Q: What does ML-r²SCAN+D3 give for a-Ge–Sb–S (14 at.% Ge, 11 at.% Sb and 75 at.% S) (remark: a learned potential made the glass)?
A: The ΔEf is -0.13 eV atom⁻¹.